Estimated by a model fitted to DFT

Compound  Space group  Case  Functional  Remark  Result
quartz (SiO2)  P3221  nearest-neighbour pair of Mg occupying one Si site and Lu on the Si sublattice  ML-HSE06  shallow levels aren't counted  energy of the +1/0 transition above the valence band top 0.76 eV
baddeleyite-type HfO2  -  complex of one Be atom in an interstitial position and Sc on the Hf sublattice at nearest-neighbour separation  ML-HSE06  shallow levels aren't counted  +2/+1 level, VBM-referenced 0.06 eV
β-Ga2O3  -  nearest-neighbor pair of interstitial Mn and Te replacing an O atom  ML-estimated HSE06  shallow levels aren't counted  location of ε(+6/+5) above the valence band edge 0.1 eV
m-ZrO2  -  Cu at an interstitial site immediately neighbouring Cu at an interstitial site  estimated HSE06  shallow levels aren't counted  +3/+2 charge-state transition energy above the VBM 2.18 eV
θ-Al2O3  -  nearest-neighbour pair of Ni at an interstitial site and interstitial Cr  ML-estimated HSE06  shallow levels aren't counted  0/-1 level relative to the VBM 6.3 eV
orthorhombic Si2N2O  -  single Si vacancy and one Fe atom in place of a host Si atom on neighbouring sites  ML-predicted HSE06  shallow levels aren't counted  position of the -4/-5 level above the VBM 5.04 eV
rhombohedral LaAlO3  R-3c  1NN complex of substitutional Mn on the Al site with Ni occupying one Al site  surrogate HSE06  shallow levels aren't counted  +3/+2 charge-state transition energy above the VBM 0.52 eV
β-Si3N4  -  Li_Si-V_Si pair  ML-estimated HSE06  shallow levels aren't counted  -4/-5 charge-state transition energy above the VBM 3.4 eV